Machine-learning estimates, not calculations

Formula	Method	Remark	Interfacial work of separation [J m-2]
Imm2 Cu2GeTe3(101) on Fm-3m Cs2ZrCl6(111)	ML-predicted r²SCAN+rVV10	this method failed a lab check: work of separation	0.27